Learned estimates of DFT results for possibly hypothetical materials (not simulated directly).

1. YPt2Ge2 (space group P4/nmm): ML-r2SCAN meta-GGA imaginary part of the dielectric function at 633 nm 12.9
2. cubic AuNi3O (space group Pm-3m): ML-r2SCAN meta-GGA imaginary part of the dielectric function at 633 nm 13.7
3. cubic ScMgGePt (space group F-43m): ML-r2SCAN meta-GGA imaginary part of the dielectric function at 633 nm 10.6
4. Ni8Ca2Zn (space group C2/m): ML-r2SCAN meta-GGA imaginary part of the dielectric function at 633 nm 19.0
5. tetragonal AlPt4Hf5 (space group P4/mmm): ML-r2SCAN meta-GGA imaginary part of the dielectric function at 633 nm 15.6
6. trigonal Sn5Ni3Ga3Zn5La2 (space group P-3m1): ML-r2SCAN meta-GGA imaginary part of the dielectric function at 633 nm 26.2
7. orthorhombic Pt8Nb2Ge (space group Immm): ML-r2SCAN meta-GGA imaginary part of the dielectric function at 633 nm 30.8
8. orthorhombic MnY3O (space group Cmmm): ML-r²SCAN+rVV10 imaginary part of the dielectric function at 633 nm 14.1